Estimates from a network trained on simulations for materials that may not exist.

ML-r²SCAN+rVV10 run on (100)-oriented orthorhombic Sc3TmLa6As2S12 surface (Cmc2_1, orthorhombic) (remark: 4f levels left out) finished: IP = 4.84 eV
ML-r²SCAN run on (11-21)-oriented trigonal V2AgSe4 surface (P3m1, trigonal) finished: surface energy σ = 0.36 J/m2
ML-r²SCAN run on rhombohedral In2Ni3Si2 (R3m, rhombohedral) finished: bulk resistivity at room temperature = 10.6 uOhm cm
ML-r²SCAN, from the Fermi surface run on Sr2Mg2Cu9Pt2 (F-43m) finished: average unscreened plasma frequency = 4.10 eV